Values estimated by a neural network for real and hypothetical materials:

ML-r²SCAN predicts that amorphous SiO2/HfO2 with an oxide layer of 50% Ce and 50% V (remark: a learned potential made the glass; this method failed a lab check; the HfO2 is largely crystalline) has a Vth shift of -0.439 V.
ML-r²SCAN gives an amorphous SiO2/HfO2 gate stack with 50% Gd–50% Sm oxide dipole layer (remark: a learned potential made the glass; this method failed a lab check; the HfO2 is largely crystalline) a Vth shift of -0.475 V.
ML-r²SCAN predicts that an amorphous SiO2/HfO2 gate stack with 50% Be–50% Ta oxide dipole layer (remark: a learned potential made the glass; this method failed a lab check; the HfO2 is largely crystalline) has a Vth shift of 0.017 V.
ML-r²SCAN gives amorphous SiO2/HfO2 with an oxide layer of 50% Nb and 50% Tc (remark: a learned potential made the glass; this method failed a lab check; the HfO2 is largely crystalline) a Vth shift of -0.240 V.
ML-r²SCAN predicts that amorphous SiO2/HfO2 with an oxide layer of 75% Nb and 25% Nd (remark: a learned potential made the glass; this method failed a lab check; the HfO2 is largely crystalline) has a Vth shift of -0.239 V.
ML-r²SCAN predicts that an amorphous SiO2/HfO2 gate stack with 75% P–25% Sr oxide dipole layer (remark: a learned potential made the glass; this method failed a lab check; the HfO2 is largely crystalline) has a Vth shift of -0.615 V.
ML-r²SCAN gives an amorphous SiO2/HfO2 gate stack with 50% Mg–50% Sm oxide dipole layer (remark: a learned potential made the glass; this method failed a lab check; the HfO2 is largely crystalline) a Vth shift of -0.430 V.
ML-r²SCAN predicts that amorphous SiO2/HfO2 with an oxide layer of 50% Al and 50% Ra (remark: a learned potential made the glass; this method failed a lab check; the HfO2 is largely crystalline) has a Vth shift of -0.607 V.
ML-r²SCAN predicts that an amorphous SiO2/HfO2 gate stack with 50% P–50% Zr oxide dipole layer (remark: a learned potential made the glass; this method failed a lab check; the HfO2 is largely crystalline) has a Vth shift of -0.293 V.
ML-r²SCAN gives an amorphous SiO2/HfO2 gate stack with 75% P–25% Lu oxide dipole layer (remark: a learned potential made the glass; this method failed a lab check; the HfO2 is largely crystalline) a Vth shift of -0.378 V.
ML-r²SCAN predicts that an amorphous SiO2/HfO2 gate stack with 75% Zn–25% Lu oxide dipole layer (remark: a learned potential made the glass; this method failed a lab check; the HfO2 is largely crystalline) has a Vth shift of -0.292 V.
ML-r²SCAN gives an amorphous SiO2/HfO2 gate stack with 50% Ca–50% Th oxide dipole layer (remark: a learned potential made the glass; this method failed a lab check; the HfO2 is largely crystalline) a Vth shift of -0.644 V.
ML-r²SCAN gives amorphous SiO2/HfO2 with a dipole layer of Ta oxide (remark: a learned potential made the glass; this method failed a lab check; the HfO2 is largely crystalline) a Vth shift of -0.220 V.
ML-r²SCAN predicts that an amorphous SiO2/HfO2 gate stack with 75% Pm–25% Rb oxide dipole layer (remark: a learned potential made the glass; this method failed a lab check; the HfO2 is largely crystalline) has a Vth shift of -0.931 V.
ML-r²SCAN predicts that an amorphous SiO2/HfO2 gate stack with 75% V–25% Sm oxide dipole layer (remark: a learned potential made the glass; this method failed a lab check; the HfO2 is largely crystalline) has a Vth shift of -0.259 V.
ML-r²SCAN gives a-SiO2/PO_x/a-HfO2 (10.9×10¹⁴ P atoms/cm² in the interlayer) (remark: a learned potential made the glass; this method failed a lab check; the HfO2 is largely crystalline) a Vth shift of -0.478 V.
ML-r²SCAN predicts that amorphous SiO2/HfO2 with a dipole layer of Pm oxide (remark: a learned potential made the glass; this method failed a lab check; the HfO2 is largely crystalline) has a Vth shift of -0.546 V.
ML-r²SCAN gives an amorphous SiO2/HfO2 gate stack with 75% V–25% B oxide dipole layer (remark: a learned potential made the glass; this method failed a lab check; the HfO2 is largely crystalline) a Vth shift of -0.206 V.
ML-r²SCAN gives an amorphous SiO2/HfO2 gate stack with 75% Ge–25% Rb oxide dipole layer (remark: a learned potential made the glass; this method failed a lab check; the HfO2 is largely crystalline) a Vth shift of -0.700 V.
ML-r²SCAN gives an amorphous SiO2/HfO2 gate stack with 75% P–25% Tb oxide dipole layer (remark: a learned potential made the glass; this method failed a lab check; the HfO2 is largely crystalline) a Vth shift of -0.415 V.
ML-r²SCAN predicts that an amorphous SiO2/HfO2 gate stack with 50% W–50% Yb oxide dipole layer (remark: a learned potential made the glass; this method failed a lab check; the HfO2 is largely crystalline) has a Vth shift of -0.102 V.
ML-r²SCAN gives an amorphous SiO2/HfO2 stack with an oxide layer whose cations are 50% magnesium and 50% vanadium at a combined areal density of 10.9×10¹⁴ cm⁻² (remark: a learned potential made the glass; this method failed a lab check; the HfO2 is largely crystalline) a Vth shift of -0.202 V.
ML-r²SCAN gives an amorphous SiO2/HfO2 gate stack with 50% Dy–50% Li oxide dipole layer (remark: a learned potential made the glass; this method failed a lab check; the HfO2 is largely crystalline) a Vth shift of -0.677 V.
ML-r²SCAN predicts that amorphous SiO2/HfO2 with an oxide layer of 75% B and 25% Eu (remark: a learned potential made the glass; this method failed a lab check; the HfO2 is largely crystalline) has a Vth shift of -0.270 V.